compound	space group	method	shear modulus of elasticity [GPa]
B4Ba6Ge3La2Mg	P21/m	ML-PBEsol	14.3
Cu5K	R-3m	ML-r2SCAN	23.7
Zr15AsSi16	Cm	ML-r2SCAN	93
As10P2PaRu4	Pmmm	ML-r2SCAN	101
Hf3S5Se	Pmn21	ML-r2SCAN+rVV10	25.1
Ag3GaIr8La4Sn4	P4/nmm	ML-r2SCAN	42.0
La5As4S	R-3m	ML-r2SCAN	43.7
Co9Pd4Rh3Y4	P-6m2	ML-r2SCAN	49
Ag6O9Se2	R-3m	ML-r2SCAN	10.7
C11H19NO	P-1	ML-r2SCAN+rVV10	5.6
Pa2FeCo3	R-3m	ML-r2SCAN	44.3
Ge2Li3Mg6Nb3O19	Pbcm	ML-r2SCAN	77